Machine-learning estimates for possibly hypothetical materials (not first-principles results).

compound, space group, case, method, workfunction [eV]
Al2NTa3, P4132, (2 1 0) slab, ML-r2SCAN+rVV10, 4.1
Ag3YMg2O6, C2/m, (010) surface, ML-DFT (r2SCAN), 4.9